Properties predicted by machine learning for possibly hypothetical materials (not simulated directly).

With ML-r²SCAN+rVV10, we obtain for Rb2U2ZrS6 (C2/m) a plasma frequency of 0.57 eV.

With ML-r2SCAN, we obtain for La5Sc2Au5 (Pmma) a plasma frequency of 2.45 eV.

With ML-r²SCAN+rVV10, we obtain for Ba3In4Bi2 (C2/m) a plasma frequency of 1.66 eV.

Calculations on CrNiB3 (C222) with ML-r2SCAN yield a plasma frequency of 2.48 eV.

With ML-r2SCAN, we obtain for In3Te (Pm-3m) a plasma frequency of 6.61 eV.

With ML-r2SCAN, we obtain for Ni6Pd8In (Fmmm) a plasma frequency of 4.92 eV.

Calculations on NiH (Fm-3m) with ML-r2SCAN yield a plasma frequency of 6.24 eV.

Calculations on Mg4Ga2GeAu (P-31m) with ML-r2SCAN yield a plasma frequency of 6.20 eV.

Calculations on FeScAg (I4/mmm) with ML-r2SCAN yield a plasma frequency of 4.04 eV.

With ML-r2SCAN, we obtain for Mn2FeIr4 (P-31m) a plasma frequency of 3.23 eV.

With ML-r2SCAN, we obtain for LaMnSiB3 (I4/mmm) a plasma frequency of 1.91 eV.

With ML-r2SCAN, we obtain for Y4RhSnGe4 (C2/m) a plasma frequency of 2.21 eV.